Estimates from a network trained on simulations for known or invented materials

Task: estimate the ML-HSE06 result for Pd2RhY3 (space group Cmmm, No. 65).
Answer: estimated band gap 0.00 eV

Task: estimate the ML-DD-RSH-CAM with spin-orbit coupling result for Na2LiCa6F15 (space group P4122).
Answer: estimated band gap 11.26 eV

Task: estimate the ML-HSE06 result for TaK3TeSe3 (space group R3m, No. 160).
Answer: estimated band gap 2.71 eV

Q: What does ML-HSE06 give for HfLi2Br6 (space group P-31m, No. 162)?
A: The estimated band gap is 4.24 eV.

Task: estimate the ML-HSE06 result for CuZnGeO4 (space group P21/c).
Answer: estimated band gap 3.58 eV

Q: What does ML-HSE06 give for TlCu2RuBr8 (space group P-1)?
A: The estimated band gap is 0.59 eV.

Q: What does ML-HSE06 give for SrB2O5H2 (space group P21, No. 4)?
A: The estimated band gap is 7.39 eV.

Q: What does ML-HSE06 give for IrFeTi2Si2 (space group Pm, No. 6)?
A: The estimated band gap is 0.67 eV.

Q: What does ML-HSE06 give for AlGe2BSb2O12 (space group P42nm, No. 102)?
A: The estimated band gap is 3.88 eV.

Task: estimate the ML-HSE06 result for CrIn2YS6 (space group Pnma, No. 62).
Answer: estimated band gap 2.14 eV

Task: estimate the ML-HSE06 result for Au4In3AlZr3Hf (space group F-43m, No. 216).
Answer: estimated band gap 0.66 eV

Q: What does ML-HSE06 give for Pt3SnCo2GaZn (space group P-42m, No. 111)?
A: The estimated band gap is 0.00 eV.

Q: What does ML-G0W0 with spin-orbit coupling give for Zr4CaN6 (space group Cmcm, No. 63)?
A: The estimated band gap is 1.48 eV.

Task: estimate the ML-HSE06 result for AcKRb2Cl6 (space group P21/c, No. 14).
Answer: estimated band gap 6.75 eV

Q: What does ML-HSE06 give for Ga3Mn3AmSr6CsS17 (space group P4/nmm, No. 129)?
A: The estimated band gap is 0.65 eV.

Task: estimate the ML-HSE06 result for VNd7O4Se8 (space group Pbam, No. 55) (remark: 4f levels left out).
Answer: estimated band gap 2.22 eV